crystal & symmetry & method & onset of direct absorption at 10 per μm [eV] \\
\hline
MgSrGe$_2$O$_6$ & C2/c & ML-r2SCAN shifted to the HSE06 gap & 6.03 \\
Co$_3$CrTlTe$_2$O$_{11}$ & P-3 & ML-r2SCAN+U shifted to the HSE06 gap & 4.29 \\
CsAlCl4 & P-6m2 & ML-r2SCAN shifted to the HSE06 gap & 7.95 \\
ThAgKCl$_6$ & P-31c & ML-r2SCAN+rVV10 shifted to the HSE06 gap & 5.90 \\
Bi$_{14}$Cd$_7$CaBaS$_{30}$ & P2/m & ML-r2SCAN shifted to the HSE06 gap+SOC & 1.96 \\
GaNb$_4$LiO$_{12}$ & Imm2 & ML-r2SCAN shifted to the HSE06 gap & 4.69 \\
AlH$_2$SBr$_3$ & Pmn2$_1$ & ML-r2SCAN+rVV10 shifted to the HSE06 gap & 6.13 \\
C$_{16}$H$_{10}$AuSrO$_2$ & P-1 & ML-r2SCAN+rVV10 shifted to the HSE06 gap & 2.96 \\
SnBiYTe$_3$ & Pnma & ML-r2SCAN shifted to the HSE06 gap & 1.55 \\
Rb2LiFeCl6 & P-3m1 & ML-r2SCAN+rVV10 shifted to the HSE06 gap & 3.39 \\
Pt$_3$Ru$_2$ & P4$_2$/mmc & ML-r2SCAN shifted to the HSE06 gap & 1.68 \\
InMgO$_4$ & I4$_1$md & ML-r2SCAN+U shifted to the HSE06 gap & 2.50 \\
NbMnSr$_2$O$_6$ & Pbcn & ML-r2SCAN+U shifted to the HSE06 gap & 3.39 \\
Zn$_3$V$_4$Ti$_6$O$_{25}$ & Fmm2 & ML-r2SCAN+U shifted to the HSE06 gap & 4.17 \\
In$_2$Li$_2$SiSe$_6$ & Cc & ML-r2SCAN+rVV10 shifted to the HSE06 gap & 3.40 \\
AgOs2V3O12 & P-1 & ML-r2SCAN+U shifted to the HSE06 gap & 1.70 \\
Al$_2$CdCl$_8$ & C2/m & ML-r2SCAN+rVV10 shifted to the HSE06 gap & 6.39 \\
AgNaRb$_2$F$_6$ & Fm-3m & ML-r2SCAN shifted to the HSE06 gap & 3.16 \\
Sr2CeThAs4 & P2/m & ML-r2SCAN+rVV10 shifted to the HSE06 gap & 1.37 \\
NpK$_5$O$_6$ & C2/m & ML-r2SCAN shifted to the HSE06 gap+SOC & 4.43 \\
Sc$_3$BO$_6$ & Pnma & ML-r2SCAN shifted to the HSE06 gap & 6.47 \\
Bi$_2$Dy$_4$S$_9$ & Pnma & ML-r2SCAN+rVV10 shifted to the HSE06 gap & 2.86 \\
C$_6$H$_{20}$Br$_4$N$_4$ & C2/m & ML-r2SCAN+rVV10 shifted to the HSE06 gap & 4.59 \\
C$_{14}$H$_{11}$N$_2$O$_{11}$Tb & P-1 & ML-r2SCAN+rVV10 shifted to the HSE06 gap & 4.17 \\
AlBe$_2$O$_2$N & Cmc2$_1$ & ML-r2SCAN shifted to the HSE06 gap & 7.93 \\
ZrHo$_2$MgO$_6$ & R3 & ML-r2SCAN shifted to the HSE06 gap & 6.57 \\
V$_3$AlTa$_3$Li$_6$PO$_{22}$ & R3 & ML-r2SCAN shifted to the HSE06 gap & 4.43 \\
ZrScTlSe$_5$ & Cmcm & ML-r2SCAN+rVV10 shifted to the HSE06 gap & 2.15 \\
NaHoC$_2$O$_6$ & C2/c & ML-r2SCAN shifted to the HSE06 gap & 7.69 \\
Al$_2$Sc$_4$Zr$_3$Mg$_2$O$_{17}$ & P1 & ML-r2SCAN shifted to the HSE06 gap & 6.27 \\
RuNa$_4$SbO$_6$ & C2 & ML-r2SCAN shifted to the HSE06 gap & 3.01 \\
TeBrNF$_2$ & P3 & ML-r2SCAN+rVV10 shifted to the HSE06 gap & 4.12 \\